# Values estimated by a neural network for real and hypothetical materials (not calculations)

Compound	Space group	System	Theory	Remark	Result
InSiTe3	C2/m, monoclinic	F on the Te site	ML-r2SCAN+rVV10 with HSE06 band edges	further charges may be stable	(1+/0) thermodynamic transition level above the valence band edge 1.01 eV
PtNa	P6/mmm, hexagonal	-	ML-r2SCAN+rVV10	-	K0 92 GPa
amorphous SiO2–Sc2O3 (91.3 mol% SiO2, 8.7 mol% Sc2O3)	-	-	ML-hybrid DFT (HSE06)	a learned potential made the glass	predicted band gap Eg including band-tail states 5.86 eV
ordered NaMnSb0.25As0.75	P2_1, monoclinic	-	ML-DFT (r2SCAN)	-	electronic dielectric constant 9.3
ordered Hf0.75Zr0.25Pd3(111) surface	P4/mmm, tetragonal	-	ML-DFT (r2SCAN)	-	specific surface energy 1.97 J m⁻²
Cu2ZnSnSeS3	P1, triclinic	B on the Sn site	ML-r2SCAN with HSE06 band edges	further charges may be stable	(0/1−) thermodynamic transition level above the valence band edge 0.04 eV
Sc4Ti5Ga2N3O5	R3m, rhombohedral	-	ML-DFT (r2SCAN)	-	Drude plasma energy ħΩ_p 2.59 eV
amorphous P2O5–HfO2–GeO2 (55 mol% P2O5, 26.4 mol% HfO2, 18.6 mol% GeO2)	-	-	ML-r2SCAN+rVV10	a learned potential made the glass	density 3.49 g/cm³
Co2Al2Ge(0001) surface	P-3m1, trigonal	-	ML-DFT (r2SCAN)	-	vacuum work function 4.62 eV
SrAuIn	Pnma	(100) surface	ML-DFT (r2SCAN)	-	vacuum work function 2.45 eV
Rb2AgGaF6(110) surface	Fm-3m, cubic	from the bulk band edges	ML-hybrid DFT (HSE06)	-	VBM depth below vacuum 7.67 eV
LaLuO3/Bi0.5La0.5ScO3 heterojunction, coherently strained to (001)-oriented BiScO3	-	-	an ML model of a dielectric-dependent hybrid+SOC	this method failed a lab check	VBO (LaLuO3 − La0.5Bi0.5ScO3) -0.26 eV